ML estimates for materials that may not exist (not first-principles results):

When a (061)-oriented surface of orthorhombic C2 O4 Sc5 [Cmcm, no. 63] is calculated with ML-r2SCAN, the γ$_{surf}$ is 1.2 J/m^2.
When an Ag dopant on a Cd site in cubic ordered CdS$_{0.875}$Se$_{0.125}$ [F$\bar{4}$3m, no. 216] is calculated with ML-HSE06 (remark: further charges may be stable), the E(0/1−) - E$_{VBM}$ is 0.7 eV.
We ran ML-r2SCAN on a (010)-oriented surface of orthorhombic B3 Ta1 Ti1 [Cmcm, no. 63] and found that its WF is 4.4 eV.
We ran ML-r2SCAN on cubic Ra1 Sm63 [Fm$\bar{3}$m, no. 225] and found that its formation enthalpy is 0.0 eV per atom.
When 1L WSe$_{2}$ supported on IrTe$_{2}$ is calculated with ML-r2SCAN+rVV10, the unrelaxed separation energy per unit area is 0.3 J/m^2.
We ran ML-r2SCAN on a (310)-oriented surface of cubic Al2 C2 Co4 Y1 [Pm$\bar{3}$n, no. 223] and found that its WF is 3.9 eV.
We ran ML-HSE06 on triclinic Al1 La1 O6 Ta2 [P1, no. 1] and found that its estimated electronic band gap is 1.7 eV.
We ran ML-r2SCAN on BP3O9 [Cc] and found that its high-frequency relative permittivity is 2.5.
We ran ML-r2SCAN+rVV10 on monolayer HfS2 on Ta(110) and found that its unrelaxed separation energy per unit area is 2.5 J/m^2.
We ran ML-HSE06 on orthorhombic Ba1 Ge3 La1 [Fddd, no. 70] and found that its estimated electronic band gap is 0.0 eV.
When interstitial H in Y2O(SO3)2 [Pba2] is calculated with ML-HSE06 (remark: further charges may be stable), the E(0/1−) - E$_{VBM}$ is 3.0 eV.
We ran ML-r2SCAN+rVV10 on Re(0001) on LiYF4(112) (scheelite structure) (remark: this method failed a lab check) and found that its W$_{sep}$ is 0.6 J/m^2.
When a TiSi$_{2}$(111) [Fddd]/CdSiAs$_{2}$(101) stack is calculated with ML-r2SCAN+rVV10 with HSE06 band edges (remark: this method failed a lab check), the φ$_{Bn}$ is 0.8 eV.
We ran ML-r2SCAN+rVV10 on YSc3AlGa3S12 [R3m] (temperature: 300) and found that its average lattice thermal conductivity κ$_{L}$ at 300 K without isotope scattering (Boltzmann transport equation, r2SCAN) is 5 W/mK.
We ran ML-r2SCAN on orthorhombic Mo3 S6 Se2 Ta1 [Pmm2, no. 25] and found that its compression modulus is 43 GPa.
When cubic N2 Ti1 Y2 [Fm$\bar{3}$m, no. 225] is calculated with ML-r2SCAN, quasi-harmonic to first order, the mean linear thermal expansion coefficient at 300 K from r2SCAN is 7 ppm/°C.